## (001)-oriented triclinic KAgTe surface [P-1]
ML-r2SCAN+rVV10 results
surface energy σ: 0.3 J/m²

## a-CaO-P2O5-Al2O3-SiO2 (molar ratio 40:16.7:16.7:26.7)
ML-r2SCAN with HSE06's shift results
remark: a learned potential made the glass; this method failed a lab check
predicted Tauc band gap: 6.8 eV